Estimated by a model fitted to DFT

CuAu(101) on ZnTiO3(0001) (ilmenite structure) was studied in surrogate r²SCAN+rVV10 (remark: this method failed a lab check: a work of adhesion's change between two substrates), where its interfacial work of separation equals 1.02 J/m^2.